Properties predicted by machine learning for real and hypothetical materials (not first-principles results)

With ML-r2SCAN, we obtain for a CuCdBO3(001) slab in No. 8 a surface energy of 0.57 J/m2.